Estimates for ideal, clean interfaces

Crystal; Method; Remark; Work of separation [J/m²]
ZrTe5(010)/ZrGe(001) stack; ML-estimated r²SCAN+rVV10; -; 1.04
SrPd5(0001)/IrSi(010) stack; ML-estimated r²SCAN+rVV10; -; 3.72
TaB(001)/CuGaTe2(103) stack; ML-estimated r²SCAN+rVV10; this method failed a lab check: work of separation; 2.24
As(0001)/cubic ZnS(111)B stack; ML-estimated r²SCAN+rVV10; this method failed a lab check: work of separation; 0.48
I4/mmm MoSi2(110) on P63/mmc Cr2AlC(0001); ML-estimated r²SCAN+rVV10; -; 5.09
Th(100)/Mo5Si3(110) stack; ML-estimated r²SCAN+rVV10; -; 3.19
Sc2C(01-11)/YOF(0001) stack; ML-estimated r²SCAN+rVV10; this method failed a lab check: work of separation; 0.99
Al2Ge2O7(110)/Na2PtO2(011) stack; ML-estimated r²SCAN+rVV10; -; 1.69